Sc6Mo7 (space group R-3m) by ML-r2SCAN meta-GGA -> ρλ figure of merit along the worst transport axis 16.7 ×10⁻¹⁶ Ω m²
Ga3PbMg4Ba2 (space group P-4m2) by ML-r2SCAN meta-GGA -> 450 nm reflectance 51.9 %
ZnCaSi2O6 (space group C2/c), carbon substituting for silicon (C(Si)), Δμ at the growth limit of lowest defect ΔH_f by ML-r²SCAN with HSE06 band edges (remark: further charges may be stable) -> formation energy at the VBM for charge state 0 1.73 eV
CoBaIO6 (space group P312) by ML-r2SCAN meta-GGA -> volume 14.3 Å³ per atom
RbNdS2(10-14)/cubic SrZrO3(100) junction by ML-r²SCAN+rVV10 with HSE06 band edges (remark: 4f levels left out) -> conduction band offset ΔE_c (positive if lower in SrZrO3) -0.51 eV
Be2CsPH2 (space group Cmcm) by ML-r²SCAN shifted to the HSE06 gap -> refractive index along the c axis at 589 nm 2.20
Ni6Ba5 (space group C2/m) by ML-r²SCAN+rVV10 -> phonon free energy at 100 K 11.0 meV per atom
TiCuSnTeMoO9 (space group P-421m), 300 K by ML-r²SCAN+U -> constant-volume heat capacity 2.68 MJ/(m³ K)